- RbTl₂BrF₂ (No. 11): ML-r2SCAN+rVV10 electron effective mass 0.71 m_e
- K2Pd(OH)6 (P-3): ML-r2SCAN+rVV10 electron effective mass 2.12 m_e